Estimates, from a fitted model

# ML-estimated band-gap energy [eV]; ML-estimated thermal conductivity [W m⁻¹ K⁻¹]; ML-estimated bulk modulus K [GPa]; ML-estimated melting temperature [K]; ML-estimated average volume per atom [Å³ per atom]
SrAg2O2, 2.78, 1.39, 77, 1430, 16.6
BaCu2Sn0.92Si0.08S4, 2.09, 0.92, 57, 1226, 23
Ta0.59Nb1.41Bi2PbO9, 2.98, 1.04, 90, 1406, 13.9
Br2IRb, 2.31, 0.500, 9.5, 522, 38
Y0.56As1.44S3, 1.76, 1.24, 31.9, 900, 22
BaV5.1P0.9O11 [Cmcm], 0.66, 2.77, 143, 1833, 11.5
HoTlSe2, 1.50, 1.10, 42.8, 1564, 28
SrNiPtO4, 1.87, 3.10, 130, 1695, 12.6
CsCu2H3 [Cmcm], 3.14, 1.83, 15.9, 598, 17.2
Cs3B6ClO10 [R3m], 6.75, 1.56, 50.0, 1128, 15.1
Ag9K4Sb4Se12, 1.60, 0.267, 23.2, 807, 27
Sb0.2Bi0.8SeI, 1.35, 0.58, 22.7, 787, 32
ZnGa6Hg3Te10S3, 1.53, 0.91, 38.3, 1051, 29
Er0.75Sc0.25Ni0.96Sb, 0.13, 3.12, 100, 1734, 20
ZnFeW3O8, 1.24, 3.96, 179, 1590, 11.1
Mg4Sn3, 0.42, 11.3, 40.3, 844, 25
CsSiSbSe4, 1.97, 0.55, 15.7, 883, 31
CaF3K, 10.86, 4.44, 50, 1409, 16.8
Rb4CdI6, 4.11, 0.435, 10.9, 756, 45
TbP2S7, 2.65, 1.28, 26.0, 1001, 23
LaO2, 4.47, 6.0, 146, 2513, 15.0
SmCl0.92Br0.08O, 4.87, 2.34, 82, 1737, 17.9
GeS0.7Se0.3, 1.45, 1.44, 38.4, 871, 21
RbY0.5Sc0.5Se2O6, 4.96, 1.37, 32.8, 1146, 16.9
Lu0.82Tb0.18VO4, 3.66, 6.5, 140, 2011, 13.1
Sr3Bi2Cu1.7In0.3Hg2O5 [I4/mmm], 0.99, 2.02, 63, 1247, 18.9
SrAg2SnTe4, 0.77, 0.471, 29.8, 1038, 31
CdGa2PSeS2, 2.57, 1.89, 48.4, 1277, 23
Tb4NS3Br3, 2.94, 1.10, 48.8, 1472, 24
Ba0.25Ca0.75SO4, 8.05, 2.17, 51, 1216, 13.2
Sc3Ag3GeTe4, 0.57, 0.81, 56, 1357, 24
V4Ag1.92Al0.08O11 [C2/m], 1.98, 1.86, 87, 1071, 12.2